# Values estimated by a neural network for known or invented materials (not simulated directly)

1. film of Co(0001) on polar orthorhombic hafnia-structured HfO2(110): ML-r²SCAN+rVV10 with HSE06 band edges φBn 2.76 eV
2. BiCuSr(10-13) (P6_3/mmc): ML-r²SCAN+rVV10 surface formation energy 0.85 J m⁻²
3. Hf5Ba2Ra4GeS18 (P-3m1): ML-r2SCAN electronic dielectric constant 7.15
4. interface of Zn0.25Mg0.75S with In0.5Al0.3125Ga0.1875P, strained to GaAs (001): ML-HSE06 + SOC (remark: this method failed a lab check) Ec(second layer) - Ec(first layer) -0.15 eV
5. Sr4Te2SeS (P2/m), sulfur vacancy (V_{S}), at the chemical potential limit most favorable to the defect: ML-r²SCAN+rVV10 with HSE06 band edges (remark: further charges may be stable) formation energy for EF in the middle of the band gap -0.26 eV
6. Zn6NbTi5 (Immm): ML-r2SCAN Drude plasma energy ħΩ_p 2.60 eV
7. interface of β-Al0.25Ga1.75O3 with β-Ga2O3, strained to β-Al0.5In0.5GaO3 (010): an ML model of a dielectric-dependent hybrid + SOC (remark: this method failed a lab check) Ev(first layer) - Ev(second layer) 0.03 eV
8. LiC6(21-30) (P6_3/mmc): ML-RPBE ΔE_ads(OH) at the RPBE level -0.84 eV